Output of a DFT surrogate for possibly hypothetical materials:

With ML-r2SCAN+rVV10 with HSE06 band edges, we obtain for monolayer Bi2Se3 on As(01-12) (remark: this method failed a lab check) a Schottky barrier to the conduction band of -0.67 eV.
Calculations on Li/Ti site exchange in Li2ScTiF9 (P-31m, trigonal) (charge: 0) with ML-r²SCAN yield a formation energy of a close antisite pair of 2.20 eV.
Calculations on the β-(Al0.25Ga0.75)2O3/β-(Al0.625Ga0.375)2O3 heterojunction, strained to β-Ga2O3 (−201) with an ML model of a dielectric-dependent hybrid with spin–orbit coupling (remark: this method failed a lab check) yield a barrier height for holes going from β-Al0.5Ga1.5O3 to β-Al1.25Ga0.75O3 of 0.25 eV.
With ML-r²SCAN, we obtain for Rh with F in solid solution (900 K) a grain boundary segregation free energy of -1.33 eV.
With ML-r²SCAN, we obtain for the (001) surface of Zn8CdNiO10 (P21) (from the bulk band edges) an ionization potential (IP) of 5.62 eV.
With ML-r2SCAN+rVV10, we obtain for the (0001) surface of MgNb3Se6 (P6322) a work function φ of 3.64 eV.
Calculations on NaCuZrSe3 (Cmcm, orthorhombic) with ML-DD-RSH-CAM with spin-orbit coupling yield an estimated band gap of 1.09 eV.
With ML-r²SCAN, we obtain for crystalline Hf3AlN4/a-Al2O3, with 7 interfacial O atoms per nm² (remark: a learned potential made the glass; this method failed a lab check) an effective metal work function of 4.35 eV.
With ML-HSE06 with spin-orbit coupling where it matters, over all directions, we obtain for Bi2UO6 (Pca21) an electron effective mass of 18.9 mₑ.
With ML-r²SCAN, we obtain for V(O)[0] in Be2GeON2 (C2, monoclinic) (oxygen-rich environment) a defect formation energy of 5.48 eV.
Calculations on hcp Os (0001) on cubic CaO (100) with ML-r2SCAN+rVV10 with HSE06 band edges (remark: this method failed a lab check) yield a Schottky barrier to the conduction band of 2.65 eV.
With ML-r2SCAN+rVV10 with HSE06 band edges, we obtain for a tetragonal AgInSe2 (101)/orthorhombic perovskite NaMgF3 (001) heterostructure a barrier height for holes going from AgInSe2 to NaMgF3 of 5.05 eV.
Calculations on Pb5Ir6O18 (Im-3) with ML-r²SCAN yield an incompressibility of 160 GPa.
With ML-PBE0, we obtain for BaSm2O4 (Pnma, orthorhombic) a high-frequency dielectric constant ε∞ of 3.87.
Calculations on In0.25Ga0.75As0.6875Sb0.3125/In0.125Al0.875As0.625Sb0.375 on InP(110) with ML-HSE06 with spin–orbit coupling (remark: this method failed a lab check) yield a barrier height for holes going from In0.25Ga0.75As0.6875Sb0.3125 to In0.125Al0.875As0.625Sb0.375 of 0.37 eV.
Calculations on Li(Y) in hexagonal YInO3 (P63cm, hexagonal) with ML-DD-RSH-CAM (remark: further charges may be stable) yield a (0/-) level relative to the valence band maximum of 2.26 eV.
Calculations on the AlGaAs (Al fraction 0.5625)/GaAs heterojunction, strained to AlAs (001) with ML-HSE06 with spin–orbit coupling (remark: this method failed a lab check) yield a barrier height for electrons going from Al0.5625Ga0.4375As to GaAs of -0.35 eV.
With ML-r2SCAN+rVV10, we obtain for tantalum yttrium oxide glass (Ta0.8Y0.2O2.3) (remark: a learned potential made the glass) a volumetric mass density of 7.32 g/cm³.
With ML-HSE06, we obtain for Mg7OsW16O56 (P1, triclinic) a formation energy of -2.21 eV/atom.
With ML-r2SCAN+rVV10, we obtain for 1L-PtS2 in contact with Ru (0001) an unrelaxed W_sep of 2.04 J/m2.
Calculations on the (31-2) surface of Y3Nb2N4 (C2/m) with ML-r²SCAN yield a work function φ of 2.68 eV.
Calculations on dilute-limit Rh incorporation in fcc Pd with ML-r²SCAN yield a ΔH_sol (elemental solute reference) of 0.22 eV.
Calculations on Li8Ca3PbS8 (P-3, trigonal) with ML-r2SCAN+rVV10 yield an estimated band gap of 3.17 eV.
Calculations on As(O) in aragonite-type PrBO3 (growth conditions giving the lowest defect formation energy) with ML-r2SCAN with HSE06 band edges (remark: further charges may be stable) yield a formation energy with the Fermi level at midgap of 3.52 eV.